Estimates, from a fitted model

# ML-estimated band gap [electron volts]; ML-estimated incompressibility [GPa]; ML-estimated Debye temperature [kelvins]; ML-estimated total thermal conductivity [W/(m K)]; ML-estimated high-frequency dielectric constant
Cs₃Nd₀.₇₇Sb₁.₂₃Br₉ 2.57 14 130 0.251 3.87
Na₂CdGa₂GeSe₇ 2.47 26 190 0.77 5.4
RuSi0.28Ge0.72 0.19 190 400 5.2 28.4
Sr₂SmCrSe₅ 1.30 53 230 0.85 7.2
SrSb0.99Y0.01O2I 3.22 39 200 1.16 4.31
Zn₀.₉Mg₀.₁Ga₂S₄ 3.59 55 330 3.95 5.3
Ba₃As₀.₄P₁.₆S₈ 2.99 37 240 1.00 4.76
Ag₂In₂SiSe₅.₇₆S₀.₂₄ 1.76 38 180 0.54 6.8
Fe3Si2BiO9 2.08 120 460 2.21 4.03
CuBiSBr₂ 1.13 34 170 0.73 8.2
GaP₀.₃₈Sb₀.₆₂ 1.16 71 320 9.0 12.3
Ca2GaS2N2Cl5 3.58 23 230 1.15 3.28
Yb₆H₄PbC₁₅Se₂ 1.43 61 260 2.45 6.6
K₃La₄Ga₃S₁₂ 3.25 32 240 1.05 5.0
Na0.85Li0.15ScS2 3.02 55 410 3.26 5.4
Ge₀.₅₉Sn₀.₄₁S 1.37 37 240 0.98 11.5
Al1.54Fe0.46O3 3.01 220 820 9.5 3.58
Ba2CrTaO6 2.59 160 460 3.49 4.71
Ba₄S₃O 3.45 49 220 1.96 4.35
K₂Be₄B₄O₁₁ 7.48 53 550 4.58 2.40
Ge0.1Mn0.9O2 1.34 180 630 10.4 7.8
InN₀.₉O₀.₁ 1.08 130 370 25.6 6.9
HfNiGeSe₅ 0.96 42 220 1.56 11.2
CsAg₂GeSe₄ 1.85 28 150 0.369 6.0